AmOF (P4/nmm)
functional: ML-PBEsol+U
total (electronic + ionic) dielectric constant: 16

Hf (Im-3m), dilute Mn solute
functional: ML-DFT (r2SCAN)
heat of solution ΔH_sol from the pure element: 0.3 eV

HgTiMoO₆ (111) (Pbcn, #60)
functional: ML-DFT (r2SCAN)
E_surf: 0.6 J/m2

TlScO₂ (Pca2₁, #29)
functional: ML-DFT (r2SCAN)
electronic contribution to the dielectric constant from r2SCAN: 5.3

Sr(101̄0)/AlSb(110)
functional: ML-r2SCAN+rVV10 with HSE06 band edges
remark: this method failed a lab check
n-type barrier height: 0.8 eV

Ba2MgAs4 (Fdd2), As vacancy, in the growth that favours it most
functional: ML-r2SCAN+rVV10 with HSE06 band edges
remark: further charges may be stable
formation energy with the Fermi level at midgap: 1.0 eV

LaFe₅As₃ (011) (Cmcm, #63)
functional: an ML model of the study of adsorption in HSE06+D4 (starting from r2SCAN's structures)
CO adsorption energy (HSE06+D4): -1.9 eV

C₁₈H₆F₁₀ (101) (P1̄, #2), from the bulk band edges
functional: ML-hybrid DFT (HSE06)
ionization potential: 6.9 eV

bcc Al, dilute Ti solute
functional: ML-DFT (r2SCAN)
heat of solution ΔH_sol from the pure element: -1.1 eV

CuAu4Zn7 (P-1), (001) surface
functional: ML-DFT (r2SCAN)
work function: 4.5 eV

melt-quenched amorphous Ge₃₆Te₃₇S₂₇
functional: ML-r2SCAN+rVV10
remark: a learned potential made the glass
mass density ρm: 4.5 g/cm³

monolayer BiOCl on Zr(0001)
functional: ML-r2SCAN+rVV10 with HSE06 band edges
remark: this method failed a lab check
n-type barrier height: 0.6 eV